# ML estimates for possibly hypothetical materials

| formula | symmetry | case | functional | remark | result |
|---|---|---|---|---|---|
| F-43m CdS(110) on Fm-3m Rb2PbCl6(100) | - | - | ML-r2SCAN+rVV10 with HSE06 band edges | - | valence offset (film less substrate) 1.33 eV |
| orthorhombic Be2NiSiS4 | Fddd | - | ML-r2SCAN | - | energy of formation -0.81 eV per atom |
| Hf2ZrO6 | I4/m | O vacancy | ML-DD-RSH-CAM | further charges may be stable | transition level above valence band (0/-1) 6.34 eV |
| La2O3-TiO2 glass (43.8 mol% TiO2, balance La2O3) | - | - | ML-r2SCAN | a learned potential made the glass | static dielectric constant 24.7 |